Neural-network predictions for real and hypothetical materials (not simulated directly).

* Ca3Se4Zn (space group I4/mmm, no. 139), neutral vacancy on the Se sublattice, Se-rich limit: ML-r²SCAN+rVV10 formation energy E_f 3.51 eV
* glassy 50Al2O3-43.8SiO2-6.2Na2O (mol%): ML-r²SCAN+rVV10 (remark: a learned potential made the glass) elastic modulus (E) 108 GPa
* glassy W83H11Mg6 (2.085 g/cc): ML-r²SCAN+rVV10 (remark: a learned potential made the glass) elastic modulus (E) 211 GPa
* Be5Cs3O20Rb2V5 (space group Pnma, no. 62), calculated at 300 K: ML-r2SCAN meta-GGA monoisotopic lattice thermal conductivity 0.86 W/(m K)
* Ge4Pb3SnTe8 (space group Cm, no. 8): ML-HSE06 hybrid DFT ε_inf 29.8
* AuLi2O6W (space group C2/m, no. 12): ML-r2SCAN meta-GGA average electron effective mass 2.45 mₑ
* Al3AsSe3 (space group P-6): ML-HSE06 hybrid DFT estimated band-gap energy 2.14 eV
* Pt7Sb (space group Fm-3m, no. 225): ML-r²SCAN+rVV10 ΔE_f -0.08 eV per atom
* 1L SnS/HfSiS interface: ML-r²SCAN+rVV10 with HSE06 band edges (remark: this method failed a lab check) electron injection barrier 1.60 eV
* CaBi2 on GaP(001): ML-r2SCAN meta-GGA interfacial energy 0.04 J/m²
* CrSn21Sb3W7 (space group Immm): ML-r2SCAN meta-GGA modulus of rigidity 61 GPa
* Nb7Co6Pt2Au4Hg2Ba7 (space group Amm2): ML-r2SCAN meta-GGA ΔE_f -0.25 eV per atom
* FO7Sb3 (space group Cmmm, no. 65): ML-r2SCAN meta-GGA effective mass of holes 2.67 mₑ
* In2Rh2Zn (space group P4/mbm, no. 127): ML-GGA-PBEsol modulus of rigidity 49.0 GPa
* glassy 47.8La2O3-29.2Al2O3-23SiO2 (mol%): an ML model of a learned potential density (d) 4.88 g/cm3
* Cu5SnAs2 (space group I4/mmm): ML-r2SCAN meta-GGA ΔE_f 0.09 eV per atom
* glassy Ge23Sb19As10Se48: ML-r²SCAN+D3 (remark: a learned potential made the glass) formation energy per atom -0.10 eV per atom
* amorphous Ti87Si13 oxide: ML-r²SCAN+rVV10 (remark: a learned potential made the glass) elastic modulus (E) 112 GPa
* AlGaAs (81.25% Al)/InGaP (62.5% In) heterostructure, (001) orientation, at the in-plane lattice constant of GaAs: ML-HSE06 + spin-orbit coupling (remark: this method failed a lab check) valence band discontinuity ΔE_v (positive if higher in Al0.8125Ga0.1875As) -0.02 eV
* CuZn (110) on top of Si-terminated Ti3SiC2 (0001): ML-r²SCAN+rVV10 (remark: this method failed a lab check) work of separation (WoS) 2.86 J/m²
* Li2V2Mo5IrPd5Pt8 (space group I4mm): ML-r2SCAN meta-GGA bulk modulus B_0 218 GPa
* glassy 61.1TeO2-18.1Bi2O3-14.6P2O5-6.2Y2O3 (mol%): ML-r2SCAN meta-GGA (remark: a learned potential made the glass) ε(0) 18.6
* SeTeV (space group R-3m, no. 166), (10-14) surface plane: ML-r²SCAN+rVV10 E_vac − E_F 5.16 eV
* PdSSe (space group P2_1/m, no. 11): ML-r²SCAN+rVV10 (remark: without LO-TO splitting) highest-frequency Γ mode without LO–TO splitting 389 1/cm
* Mo2S6Si (space group P-3m1, no. 164), temperature: 300: ML-r²SCAN+rVV10 direction-averaged phonon thermal conductivity of the isotopically pure crystal at 300 K from the Boltzmann transport equation with r2SCAN 62 W/(m K)
* a-SiO2/a-HfO2 (oxide layer: 75% Ge + 25% Dy): ML-r2SCAN meta-GGA (remark: a learned potential made the glass; this method failed a lab check; the HfO2 is largely crystalline) threshold-voltage change (ΔV_TH) -0.130 V
* BaCa2O6S2V2 (space group R-3m, no. 166): ML-HSE06 hybrid DFT estimated band-gap energy 3.31 eV
* cobalt(II) metavanadate (CoV2O6) (space group P-1, no. 2), (010) surface plane, from the bulk band edges: ML-HSE06 hybrid DFT ionization energy 8.04 eV
* Ni(NO3)2·6H2O (space group P-1, no. 2): ML-r²SCAN+U average electron effective mass 12.8 mₑ
* LiO4Tl2V (space group Cmc2_1, no. 36): ML-DD-RSH-CAM with spin-orbit coupling estimated band-gap energy 4.28 eV
* Ag12O16P3V (space group Ima2, no. 46): ML-r2SCAN meta-GGA r2SCAN high-frequency relative permittivity 4.98
* Os3Ca in contact with amorphous HfO2: ML-r2SCAN meta-GGA (remark: a learned potential made the glass; this method failed a lab check) effective work function (EWF) 3.41 eV